Q: What does ML-r2SCAN+rVV10 with HSE06 band edges give for Fm-3m Ir(111) on Fm-3m CaF2(111) (remark: this method failed a lab check)?
A: The n-type Schottky barrier is 4.31 eV.

Q: What does ML-r2SCAN+rVV10 with HSE06 band edges give for face-centered cubic Au(110) on a rhombohedral BaGeO3(11-20) substrate (remark: this method failed a lab check)?
A: The n-type Schottky barrier is 0.33 eV.